Within ML-hybrid DFT (HSE06), O vacancy in HgZn2O3 in R-3m (remark: further charges may be stable) is found to have a (+/0) charge transition level above the VBM of 1.37 eV.
A dilute W solute in Ti in P63/mmc was studied in ML-DFT (r2SCAN), where its ΔH_sol (elemental solute reference) equals 0.75 eV.
the magnesium sulfide/MgSe0.1875S0.8125 heterojunction, coherently strained to (110)-oriented Ge was studied in ML-HSE06 with spin–orbit coupling (remark: this method failed a lab check), where its conduction band offset of MgS0.8125Se0.1875 with respect to MgS equals -0.04 eV.
Within ML-DFT (r2SCAN), Zn2Ti3O8 in P4332 (at 300 K) is found to have a lattice thermal conductivity κ_pure of isotopically pure material of 8.1 W/m·K.